ScCO3 (Pnma), at 300 K | ML-DFT (r2SCAN) | phonon thermal conductivity: 8 W/(m·K)
Cs2Zr2ZnSn2Sb4Pd4 (R3m), at 300 K | ML-DFT (r2SCAN) | median mean free path (MFP) of heat-conducting phonons: 27 nm